crystal & theory & remark & ΦBp [eV] \\
\hline
FeCo(110) (Pm-3m) on InN(11-20) (P63mc) & ML-r2SCAN+rVV10 with HSE06 band edges & this method failed a lab check & 1.43 \\
TiSi2(111) (Fddd) on MoSe3(100) (Pnma) & ML-r2SCAN+rVV10 with HSE06 band edges & this method failed a lab check & 0.73 \\
P42/mnm IrO2(100) on Pnma LaFeO3(110) & ML-r2SCAN+rVV10 with HSE06 band edges & this method failed a lab check & 1.71 \\
Mn2Au(001) (I4/mmm) on Ca2Sn(100) (Pnma) & ML-r2SCAN+rVV10 with HSE06 band edges & this method failed a lab check & 0.07 \\